Estimated by a model fitted to DFT

surrogate r2SCAN+rVV10 predicts that Pm-3m ZrIr3(111) on Cmcm Al2TiO5(010) (remark: this method failed a lab check: work of separation) has an interface separation energy of 1.5 J/m².
surrogate r2SCAN+rVV10 gives R-3m Ba2NF(10-14) on Fm-3m PbF2(110) an interface separation energy of 1 J/m².
surrogate r2SCAN+rVV10 gives cubic lutetium monosulfide (100) on tetragonal barium peroxide (001) (remark: this method failed a lab check: work of separation) an interface separation energy of 4.3 J/m².
surrogate r2SCAN+rVV10 predicts that orthorhombic platinum monogermanide (001) on cubic ScRh3(100) has an interface separation energy of 3.9 J/m².
surrogate r2SCAN+rVV10 gives Cmcm ZrSi2(001) on Pm-3m TiTc(110) an interface separation energy of 4 J/m².
surrogate r2SCAN+rVV10 predicts that the hafnium(0001)/aluminum fluoride (11−20) interface (remark: this method failed a lab check: a work of adhesion's change between two substrates) has a work of interfacial separation per unit area of 1.1 J/m².
surrogate r2SCAN+rVV10 predicts that cubic calcium selenide (100) on orthorhombic germanium difluoride (100) has an interface separation energy of 0.6 J/m².
surrogate r2SCAN+rVV10 gives trigonal tantalum hemicarbide (10-10) on tetragonal indium(001) an interface separation energy of 3 J/m².
surrogate r2SCAN+rVV10 predicts that hexagonal ytterbium disilicide (11-20) on cubic lithium sulfide (111) (remark: this method failed a lab check: work of separation) has an interface separation energy of 0.9 J/m².
surrogate r2SCAN+rVV10 predicts that the rhenium(0001)/calcium oxide (110) interface (remark: this method failed a lab check: a work of adhesion's change between two substrates) has a work of interfacial separation per unit area of 1.6 J/m².
surrogate r2SCAN+rVV10 predicts that I4/mmm In(110) on I-42m Cu2HgGeS4(110) (remark: this method failed a lab check: work of separation) has an interface separation energy of 1 J/m².
surrogate r2SCAN+rVV10 predicts that cubic ErMg(111) on hexagonal Ti2InN(0001) has an interface separation energy of 3.3 J/m².
surrogate r2SCAN+rVV10 predicts that cubic aluminum antimonide (110) on cubic germanium telluride (110) has an interface separation energy of 0.9 J/m².
surrogate r2SCAN+rVV10 predicts that monoclinic tantalum triselenide (10-2) on cubic yttrium sesquicarbide (110) has an interface separation energy of 2 J/m².
surrogate r2SCAN+rVV10 gives Fm-3m Co(111) on P63/mmc ZrNi3(0001) an interface separation energy of 4.1 J/m².
surrogate r2SCAN+rVV10 predicts that tetragonal Zr2Ni(110) on monoclinic lanthanum disilicate (001) (remark: this method failed a lab check: work of separation) has an interface separation energy of 1.9 J/m².
surrogate r2SCAN+rVV10 gives monoclinic Co2Al9(011) on hexagonal hafnium(10-11) an interface separation energy of 3.7 J/m².
surrogate r2SCAN+rVV10 gives trigonal Ge2As2Te5(0001) on cubic lead telluride (111) an interface separation energy of 0.3 J/m².
surrogate r2SCAN+rVV10 predicts that hexagonal Hf5Si3(10-10) on hexagonal beryllium(0001) has an interface separation energy of 3.5 J/m².
surrogate r2SCAN+rVV10 gives rhombohedral PtCoO2(0001) on rhombohedral barium hexafluorosilicate (11-20) (remark: this method failed a lab check: work of separation) an interface separation energy of 0.9 J/m².
surrogate r2SCAN+rVV10 gives tetragonal ruthenium dioxide (110) on tetragonal diplatinum silicide (112) an interface separation energy of 1.9 J/m².
surrogate r2SCAN+rVV10 predicts that orthorhombic palladium monosilicide (101) on orthorhombic Sr2Sn(001) (remark: this method failed a lab check: work of separation) has an interface separation energy of 1.7 J/m².
surrogate r2SCAN+rVV10 predicts that tetragonal titanium hydride (101) on tantalum nitride (11-20) [P-62m] has an interface separation energy of 2.9 J/m².
surrogate r2SCAN+rVV10 predicts that cubic yttrium dihydride (111) on cubic Nb3Pt(111) has an interface separation energy of 2.7 J/m².